Note: every value here is a machine-learned estimate of the named method's result; none was calculated or measured. Some random noise has been added.

System: the nearest-neighbour pair of substitutional O on the N site and an extra Mo atom between lattice sites in AlN (P63mc); functional: ML-estimated HSE06; neutral binding energy (referenced to the two isolated neutral defects, positive if pairing is favoured): about 0.91 eV.
Density functional theory with ML-estimated HSE06 puts the defect-pair binding energy for a substitutional Zn atom adjacent to a substitutional Ca atom in Si (Fd-3m) (remark: all defects neutral) at 1.75 eV.
The predicted segregation energy (minimum dopant energy over interface sites minus its energy within the semiconductor) for an interstitial S atom at the Si(001) face beneath a layer of amorphous Zr0.9Y0.1O1.95 (remark: an idealized interface; a learned potential made the glass), using ML-estimated r2SCAN, is -2.5 eV.
In the ML-estimated r2SCAN description of Ru at an interstitial site where amorphous Ta0.6Si0.4O2.3 meets Si(001) (remark: an idealized interface; a learned potential made the glass), the dopant segregation energy (positive if the dopant prefers the semiconductor interior to every interface site) is about -0.3 eV.
The ML-estimated HSE06 number for the pair dissociation energy (energy needed to split the neutral pair into isolated neutral defects) of the Se_Sb substitutional defect immediately neighbouring a vacancy on the Ga sublattice in zinc-blende GaSb is about 1.0 eV.
Estimated trapping energy (energy released when the neutral cluster binds one more neutral interstitial) for an extra Pd atom between lattice sites attached to a cluster of two Mg substituted next to a vacancy in germanium (ML-estimated HSE06): 1.7 eV.
Checked the ML-estimated HSE06 pair binding energy for one C atom in an interstitial position paired with the Fe interstitial at nearest-neighbour distance in zinc-blende GaAs (remark: all defects neutral) and got 2.5 eV.
At the ML-estimated r2SCAN level, the segregation energy (energy change on moving the dopant from inside the semiconductor to its most stable interface site) for N at a site normally held by Si at the buried interface of Sc (hcp)-covered Si(001) (remark: an idealized interface) is -3.82 eV.
The predicted work of separation for an overlayer of Os(0001) on Nb2O5(111) (B-type pentoxide structure) with 4.0 Mn atoms per square nanometre at the buried interface (remark: not checked against measurements), using ML-estimated r2SCAN, is 1.64 J/m².
The entry for the Cu(001)/B-ended aluminium diboride-type TaB2(0001) interface with 9.8 atoms of Cl per square nanometre (remark: not checked against measurements) records the ML-estimated r2SCAN work of adhesion (energy per area to part the interface into relaxed surfaces, leaving the impurity where the energy is lower) as 0.26 J/m2.
